The point defect V(N) in C₁₃H₉N₃O₆S₂ (P1̄, No. 2) was studied in ML-HSE06 (remark: further charges may be stable), where its (0/−1) acceptor level above the valence band equals 2.20 eV.

The point defect Al(Si) in Si₃N₄ (P31c, No. 159) was studied in ML-DD-RSH-CAM (remark: further charges may be stable), where its (0/−1) acceptor level above the valence band equals 1.41 eV.

Within ML-r²SCAN with HSE06 band edges, the point defect B(H) in H₁₃C₆Se₃N₅O₅ (P2₁, No. 4) (remark: further charges may be stable) is found to have a (0/−1) acceptor level above the valence band of 2.67 eV.

The point defect Bi(Se) in AgGa₂AsSe₂ (I4̄m2, No. 119) was studied in ML-HSE06 (remark: further charges may be stable), where its (0/−1) acceptor level above the valence band equals 0.78 eV.

Within ML-r²SCAN with HSE06 band edges, Si vacancy in Ca4CdSi2N6 (Fddd) (remark: further charges may be stable) is found to have a (0/−1) acceptor level above the valence band of 1.94 eV.

Ge on P's site in SrP2 (P21/c) was studied in ML-r²SCAN with HSE06 band edges (remark: further charges may be stable), where its (0/−1) acceptor level above the valence band equals 0.69 eV.

Within ML-HSE06, the point defect Cr(Ti) in Bi₂Ti₂O₇ (C2/m, No. 12) (remark: further charges may be stable) is found to have a (0/−1) acceptor level above the valence band of 2.16 eV.

Within ML-r²SCAN with HSE06 band edges, the point defect B(Si) in BaSi₄O₉ (P321, No. 150) (remark: further charges may be stable) is found to have a (0/−1) acceptor level above the valence band of 1.88 eV.